Estimates, from a fitted model

Columns: ML-estimated direct band-gap energy [eV]; ML-estimated volume per atom [Å³]; ML-estimated elastic modulus E [GPa]; ML-estimated characteristic Debye temperature [K]
CoGe₃P₃: 1.04, 16.8, 171, 470
CrCsS₂: 2.07, 25, 67, 250
NiH₉C₆Br₂F₂: 3.64, 12.0, 13.8, 220
W₀.₉₉₅Ga₀.₀₀₅Se₂: 1.62, 20, 89, 230
lithium thulium oxide: 6.15, 12.4, 150, 430
Si₀.₀₅₉Ge₀.₀₈₃₃P₀.₈₄₂₇Sn₀.₀₁₅: 1.85, 22, 58, 360
FeBr: 2.30, 22, 30.6, 170
Ga0.37Ge0.63Te: 0.89, 29, 45.4, 200
LiErMgSe3: 3.22, 23, 69, 260
Cs₂AgBiBr₁.₃₂I₄.₆₈: 2.07, 42, 21.0, 120
SrGe₂CuO₆ (P2₁/c, No. 14): 3.12, 13.1, 109, 410
Sn₀.₉₃Sb₀.₀₇S₂: 2.50, 23, 48.2, 230
MoNiS₄: 1.10, 17.7, 83, 310
Ge₀.₃₈Sn₀.₆₂S: 1.37, 23, 48.1, 230
K2Mg5As4: 2.02, 25, 54, 310
Cs2PtBi2: 0.71, 40, 22.4, 110
Ba3B3N5: 3.58, 17.5, 61, 270
MoCs₀.₀₀₅Se₁.₉₉₅: 1.49, 20, 80, 250
FeBePrSe₄: 0.95, 23, 58, 230
Na6SnPd3Se6S: 1.63, 23, 37.3, 210
Zn₃Te₂F₂ (I2₁3, No. 199): 2.51, 19.8, 47.8, 210
GaSiTe₃: 1.29, 30, 39.6, 180
Ge₀.₆Sn₀.₄S: 1.45, 22, 48.1, 240
AgLuBaS₃: 2.80, 24, 77, 240
Eu₃Ag₁.₈Cu₀.₂Sn₂S₈: 2.20, 24, 55, 220
SrKAs₆PS₁₃: 2.41, 25, 26.8, 210
Sn₀.₈Ge₀.₂S: 1.37, 24, 46.2, 220
CsIAg4: 2.25, 28, 26.9, 130
H₄CaN₂: 4.62, 10.4, 48.6, 450
HGe2N3 (Cmc21): 4.63, 11.3, 181, 570
Si₀.₉₂In₀.₀₈S: 1.97, 23, 45.6, 310
Pd3Sn2Ag2S8: 1.30, 20, 49.9, 210